Estimated by a model fitted to DFT

the Au(111)–matlockite-structured BiOCl(001) interface was studied in ML-r2SCAN+rVV10 (remark: this method failed a lab check: a work of adhesion's change between two substrates), where its ideal work of separation (W_sep) equals 0.42 J/m².
the tetragonal Sr₄P₂O(101)/trigonal SiO₂(101̄0) interface was studied in ML-r2SCAN+rVV10, where its separation work equals 2.03 J/m².
the hexagonal Ti₂GaN(101̄0)/W(100) (Im3̄m) interface was studied in ML-r2SCAN+rVV10, where its separation work equals 2.63 J/m².
the cubic TmAu(100)/cubic FeRh(110) interface was studied in ML-r2SCAN+rVV10, where its separation work equals 3.17 J/m².
the orthorhombic ScAlO₃(100)/tetragonal HfO₂(100) interface was studied in ML-r2SCAN+rVV10, where its separation work equals 2.35 J/m².
Within ML-r2SCAN+rVV10, P63/mmc Co(10-11) on Pmmn Ag3Sn(001) is found to have a separation work of 2.65 J/m².
Within ML-r2SCAN+rVV10, the orthorhombic MgB₇(011)/cubic CsAu(110) interface is found to have a separation work of 1.22 J/m².
Within ML-r2SCAN+rVV10, the cubic AlAs(110)/cubic ZnAl₂O₄(110) interface is found to have a separation work of 1.69 J/m².
Fm-3m Ir2P(111) on I4/mmm Pt2Si(112) was studied in ML-r2SCAN+rVV10, where its separation work equals 3.19 J/m².
the hexagonal TaB₂(101̄2)/cubic TiC(100) interface was studied in ML-r2SCAN+rVV10, where its separation work equals 3.86 J/m².
Within ML-r2SCAN+rVV10, the tetragonal MoSi₂(001)/trigonal BaMg₂Bi₂(101̄1) interface (remark: this method failed a lab check: work of separation) is found to have a separation work of 1 J/m².
Within ML-r2SCAN+rVV10, the tetragonal In(001)/orthorhombic Ga(001) interface is found to have a separation work of 1.03 J/m².